| Crystal | Symmetry | Case | Method | Remark | Result |
|---|---|---|---|---|---|
| orthorhombic YSn | Pbam | - | ML-DFT (r2SCAN) | - | plasma frequency 3.06 eV |
| triclinic H₂₅C₂₆N₃Cl₂O₄(10-1) slab | P1 | - | ML-DFT (r2SCAN) | - | ionization potential (IP) 5.30 eV |
| triclinic Li₈Mn₄O₁₁ | P1 | - | ML-hybrid DFT (HSE06) | - | predicted E_gap 3.01 eV |
| orthorhombic NbFe₁₄Mg(111) slab | Cmmm | - | ML-DFT (r2SCAN) | - | surface energy 2.29 J/m^2 |
| rhombohedral Ti₅Nb₅Si₄Te₄ | R-3m | - | ML-r2SCAN+rVV10 | - | shear modulus 67 GPa |
| orthorhombic Si₄PoCO₅ | Pmn2₁ | - | ML-hybrid DFT (HSE06) | - | predicted E_gap 3.13 eV |
| monoclinic C₁₂H₁₂Br₂ZnN₂ | C2/c | - | ML-r2SCAN+rVV10 | - | mh 5.8 m0 |
| tetragonal Ba₂Sc₂S₅ | P4/mmm | - | ML-hybrid DFT (HSE06) | - | predicted E_gap 1.27 eV |
| Fe–Co–Ga–P metallic glass (66 at.% Fe, 18 at.% Co, 5 at.% Ga and 11 at.% P) | - | - | ML-DFT (r2SCAN) | a learned potential made the glass | mass per unit volume 7.58 g/cm^3 |
| cubic Ca₃Pd₂₀Si₆ | Fm-3m | - | ML-DFT (r2SCAN) | - | incompressibility 148 GPa |
| cubic LaSc₃O₆ | Ia-3 | O vacancy diffusion, ion charge: -2, path: the easiest | ML-HSE06 on a learned potential's paths | - | migration barrier 0.59 eV |
| hexagonal LiY₃SiS₇ | P6₃ | - | ML-hybrid DFT (HSE06) | - | optical dielectric constant 6.06 |
| BaCo on amorphous HfSiO4 | - | - | ML-DFT (r2SCAN) | a learned potential made the glass | rigid work of separation 2.09 J/m^2 |
| melt-quenched amorphous Ta₀.₅₈Y₀.₂₁Al₀.₂₁O₂.₀₈ | - | - | ML-r2SCAN with HSE06's shift | a learned potential made the glass; this method failed a lab check | predicted Tauc-plot optical bandgap 4.88 eV |
| monolayer WSe2 on NiSi2(111) | - | - | ML-r2SCAN+rVV10 with HSE06 band edges | this method failed a lab check | Schottky barrier to the conduction band 0.94 eV |
| melt-quenched amorphous La₀.₆₁Al₀.₂₄Si₀.₁₅O₁.₅₇₅ | - | - | an ML model of a learned potential | - | density (d) 5.10 g/cm^3 |
| BiIr3S6 | P-31c | - | ML-DFT (r2SCAN) | - | incompressibility 92 GPa |
| Pt₃Fe on a-HfO₂ | - | - | ML-DFT (r2SCAN) | a learned potential made the glass; this method failed a lab check | effective work function (EWF) 4.95 eV |
| SrY2Th3O10 | P-1 | - | ML-DFT (r2SCAN) | - | shear modulus 66 GPa |
| orthorhombic Rb₂S | Pnma | - | ML-HSEsol | - | optical dielectric constant 3.26 |
| B1 AlN | - | Mg replacing Al (Mg_Al) | ML-r2SCAN with HSE06 band edges | further charges may be stable | ε(-/0) − Ev 0.23 eV |
| N solute in Cu at 850 K | - | - | ML-DFT (r2SCAN) | - | intergranular segregation free energy -0.57 eV |
| CdSe(0001)–VNi₂ interface | - | - | ML-DFT (r2SCAN) | - | areal energy density of the interface 0.98 J/m^2 |
| tetragonal Li₄MoO₅ | I-4 | - | ML-r2SCAN+U | - | incompressibility 64 GPa |
| NbPt2 on diamond(110) | - | - | ML-r2SCAN with HSE06 band edges | this method failed a lab check | Schottky barrier to the conduction band 4.29 eV |
| tetragonal La₄Hg₃Tl | I4/mmm | - | ML-DFT (r2SCAN) | - | shear modulus 18.9 GPa |
| Rb2NbSbH8O10 | P-1 | at 300 K | ML-DFT (r2SCAN) | - | kL (no isotope scattering) 1.02 W/m-K |
| melt-quenched amorphous Pb₀.₆₃Mo₀.₂₂Ni₀.₀₅N₀.₁ | - | - | ML-DFT (r2SCAN) | a learned potential made the glass; the modulus is about 15% above a fully relaxed glass's | elastic modulus 37.7 GPa |
| Si(111)–ScIn₃ interface, with H segregated at the interface | - | - | ML-DFT (r2SCAN) | - | areal energy density of the interface 0.56 J/m^2 |
| largely disordered ScSr on a-Al₂O₃ | - | - | ML-DFT (r2SCAN) | a learned potential made the glass; this method failed a lab check | effective work function (EWF) 3.14 eV |
| Rh(001) bonded to N-terminated ε-Fe2N-type Ta₂N(11−21) | - | - | ML-r2SCAN+rVV10 | this method failed a lab check | interfacial cleavage energy 3.79 J/m^2 |
| amorphous Y63Mg22Ge15 oxide | - | - | ML-DFT (r2SCAN) | a learned potential made the glass | ε(0) 15.7 |